Output of a DFT surrogate for possibly hypothetical materials (not first-principles results)

According to ML-r²SCAN, YCu2Bi in Fm-3m, no. 225 has an ε″ (interband, 3 eV) of 16.1. According to ML-r²SCAN, MgPdGa2 in Cmcm, no. 63 has an average interband dielectric loss factor ε″ over the 800–2500 nm band of 37.0. At the ML-r²SCAN level, CaLa6Al4Pt2Rh5 in R3m, no. 160 shows a width of the energy range where the principal components of Re ε differ in sign of 0.000 eV. At the ML-r2SCAN+rVV10 level, YSb7Te12 in C2/m, no. 12 shows a phonon free energy Fph(50 K) of 14.8 meV per atom.